ML estimates for possibly hypothetical materials

When ordered GaSe0.5S0.5 [No. 31] is calculated with ML-r2SCAN+rVV10, the mean lattice thermal conductivity with one isotope of each element at 300 K by the Boltzmann equation in r2SCAN is 14.2 W/(m K). When RhSiTe3 [No. 148] (T = 300 K) is calculated with ML-r2SCAN+rVV10, the isotopically pure lattice thermal conductivity is 15.4 W/(m K).